Estimated by a model fitted to DFT

Calculations on Ti on Hf's site next to interstitial Co in monoclinic HfO2 [P21/c] with ML-predicted HSE06 (remark: shallow levels aren't counted) yield a (2+/3+) level relative to the valence band maximum of 1.46 eV.
With ML-HSE06, we obtain for Lu on Si's site next to Nb on Si's site in 4H-SiC [P63mc] (remark: shallow levels aren't counted) a (2-/-) level relative to the valence band maximum of 3.12 eV.